Machine-learning estimates, not calculations

crystal  system  method  binding energy at E_F = mid-gap [eV]
α-quartz SiO2  oxygen vacancy beside a Fe_Si substitution  ML-estimated HSE06  0.75